Machine-learning estimates, not calculations

Fm-3m Ag(100) on I4/mmm Pt2Si(112) was studied in estimated r2SCAN+rVV10, where its work of separation equals 2.38 J/m².

Within estimated r2SCAN+rVV10, Pm-3m HoRh(110) on Fm-3m CoSi2(110) is found to have a work of separation of 3.37 J/m².

Within estimated r2SCAN+rVV10, CuAu3 (100) [Pm-3m] deposited on CoGa3 (100) [P4_2/mnm] is found to have a work of separation of 2.8 J/m².

Fd-3m Ge(100) on P-43m Cu3TaSe4(100) was studied in estimated r2SCAN+rVV10, where its work of separation equals 0.7 J/m².

NiSi2 (111) [Fm-3m] deposited on Y4C5 (110) [Pbam] was studied in estimated r2SCAN+rVV10, where its work of separation equals 2.26 J/m².

Within estimated r2SCAN+rVV10, ZrRh3 (111) [Pm-3m] deposited on ZrS2 (0001) [P-3m1] (remark: this method failed a lab check: work of separation) is found to have a work of separation of 1.92 J/m².

Within estimated r2SCAN+rVV10, ScGe2 (010) [Cmcm] deposited on Co (0001) [P6_3/mmc] is found to have a work of separation of 3.6 J/m².

Within estimated r2SCAN+rVV10, a Tl (0001) coating on TiAl-terminated Ti3AlC (111) (antiperovskite structure) (remark: this method has passed no lab check, and failed one on pairs that react) is found to have a work of separation of 1.98 J/m².

TiAl3 (112) [I4/mmm] deposited on SnNb2O6 (100) [C2/c] was studied in estimated r2SCAN+rVV10 (remark: this method failed a lab check: work of separation), where its work of separation equals 0.96 J/m².

Within estimated r2SCAN+rVV10, I41/amd Zr9S2(001) on P41212 Ti5Si4(001) is found to have a work of separation of 3.97 J/m².

a W (110) coating on HfSi (210) (FeB structure) was studied in estimated r2SCAN+rVV10 (remark: this method has passed no lab check, and failed one on pairs that react), where its work of separation equals 4.26 J/m².

LiPd (10-10) [P-6m2] deposited on SrMg (100) [Pm-3m] was studied in estimated r2SCAN+rVV10, where its work of separation equals 2.76 J/m².

Within estimated r2SCAN+rVV10, Pm-3m NiAl(110) on Ia-3 Sc2O3(110) (remark: this method failed a lab check: work of separation) is found to have a work of separation of 1.24 J/m².

P63/mmc Zn(0001) on P6/mmm ScB2(11-20) was studied in estimated r2SCAN+rVV10, where its work of separation equals 2.74 J/m².

Co2MnGa (100) [Fm-3m] deposited on Ta (100) [Im-3m] was studied in estimated r2SCAN+rVV10, where its work of separation equals 4.99 J/m².

Ta2C (0001) [P-3m1] deposited on LaBr3 (11-20) [P6_3/m] was studied in estimated r2SCAN+rVV10 (remark: this method failed a lab check: work of separation), where its work of separation equals 0.7 J/m².

Within estimated r2SCAN+rVV10, La(111) on TiSi2(001) (C54 structure) (remark: this method has passed no lab check, and failed one on pairs that react) is found to have a work of separation of 2.55 J/m².

P-3m1 Ta2C(10-10) on Fdd2 Sr3As4(010) was studied in estimated r2SCAN+rVV10 (remark: this method failed a lab check: work of separation), where its work of separation equals 2.6 J/m².

Cmcm YSi(111) on Im-3m Fe(100) was studied in estimated r2SCAN+rVV10, where its work of separation equals 3.74 J/m².

TiAl3 (001) [I4/mmm] deposited on Hf (0001) [P6_3/mmc] was studied in estimated r2SCAN+rVV10, where its work of separation equals 4.18 J/m².

Within estimated r2SCAN+rVV10, Os (10-11) [P6_3/mmc] deposited on Mo5Si3 (100) [I4/mcm] is found to have a work of separation of 5.38 J/m².

NbP (001) [I4_1md] deposited on C (100) [Fd-3m] was studied in estimated r2SCAN+rVV10 (remark: this method failed a lab check: work of separation), where its work of separation equals 5.96 J/m².

Within estimated r2SCAN+rVV10, Al (100) [Fm-3m] deposited on Mg3NF3 (100) [Pm-3m] (remark: this method failed a lab check: work of separation) is found to have a work of separation of 0.77 J/m².

Within estimated r2SCAN+rVV10, LaMg3 (111) [Fm-3m] deposited on SrSn (010) [Cmcm] is found to have a work of separation of 1.02 J/m².

TiIr3 (100) [Pm-3m] deposited on Ta2Si (101) [I4/mcm] was studied in estimated r2SCAN+rVV10, where its work of separation equals 5.59 J/m².

SrMg (100) [Pm-3m] deposited on NbRh3 (100) [Pm-3m] was studied in estimated r2SCAN+rVV10, where its work of separation equals 3.25 J/m².

Within estimated r2SCAN+rVV10, TiGe2 (010) [Fddd] deposited on LaSeF (10-14) [P6_3/mmc] (remark: this method failed a lab check: work of separation) is found to have a work of separation of 0.99 J/m².

Within estimated r2SCAN+rVV10, a Ni (111) coating on N-terminated Ti3AlN (001) (antiperovskite structure) (remark: this method has passed no lab check, and failed one on pairs that react) is found to have a work of separation of 3.77 J/m².

Sr3BiN (110) [Pm-3m] deposited on CdCN2 (01-12) [R-3m] was studied in estimated r2SCAN+rVV10, where its work of separation equals 0.83 J/m².

Within estimated r2SCAN+rVV10, Co2MnAl (111) [Fm-3m] deposited on PaN (100) [Fm-3m] is found to have a work of separation of 3.63 J/m².

Li (111) [Im-3m] deposited on Na2Te (111) [Fm-3m] was studied in estimated r2SCAN+rVV10 (remark: this method failed a lab check: work of separation), where its work of separation equals 0.6 J/m².

LaS (100) [Fm-3m] deposited on BaF2 (110) [Fm-3m] was studied in estimated r2SCAN+rVV10 (remark: this method failed a lab check: work of separation), where its work of separation equals 0.95 J/m².